## amorphous silicon yttrium oxynitride (Y/(Si+Y) = 0.45, N/(N+O) = 0.65)
ML-r2SCAN+rVV10 results
remark: a learned potential made the glass
formation energy relative to the pure elements: -2.13 eV atom⁻¹

## InTeI (space group P21/m), (100) surface
ML-r2SCAN results
surface formation energy: 0.05 J m-2

## (100)-oriented Al3P surface (space group Pnma)
ML-PBEsol results
work function φ: 4.27 eV

## Ga2O3 (gallia) (space group Pnma), O_Ga + Ga_O antisite pair, charge: 0
ML-r2SCAN results
E_f (close antisite pair): 9.86 eV

## Pt2Ge/GaN(000-1) stack
ML-r2SCAN results
interfacial energy γ: 1.06 J m-2

## Cr(110)/β-silicon nitride-type Si3N4(0001) stack
ML-r2SCAN+rVV10 with HSE06 band edges results
n-type Schottky barrier height: 3.53 eV

## a-Si0.8Lu0.2N1.27 on top of 4H-SiC
ML-r2SCAN with hybrid band edges results
remark: a learned potential made the glass; this method failed a lab check
ΔE_c (insulator relative to the semiconductor): 1.04 eV

## (211)-oriented Zn2Sc surface (space group Imma)
ML-r2SCAN results
surface formation energy: 1.40 J m-2

## MnSi/AlGaAs2(001) stack
ML-r2SCAN results
interfacial energy γ: 2.26 J m-2

## V5Ge3 (space group I4/mcm)
ML-r2SCAN results
direction-averaged coefficient of linear thermal expansion (CLTE) at 300 K: 10.6 ×10⁻⁶ K⁻¹

## Cs2Pt(NO3)5 (space group P3221), temperature: 300
ML-r2SCAN results
directionally averaged lattice thermal conductivity κ_l at 300 K for a monoisotopic composition (Peierls–Boltzmann equation, r2SCAN): 0.61 W m⁻¹ K⁻¹

## Ba2MgBiSb (space group Cmc21), Se on Bi's site
ML-r2SCAN+rVV10 with HSE06 band edges results
remark: further charges may be stable
(0/+) thermodynamic transition level above the valence band edge: 1.12 eV